Output of a DFT surrogate.

crystal	method	grain boundary segregation free energy [eV]
Cr solute in Cu at 450 K	ML-r2SCAN meta-GGA	-0.31
Mg solute in Ir at 750 K	ML-r2SCAN meta-GGA	-0.39
Sr solute in Ru at 600 K	ML-r2SCAN meta-GGA	-1.67
Pt solute in Rh at 450 K	ML-r2SCAN meta-GGA	-0.22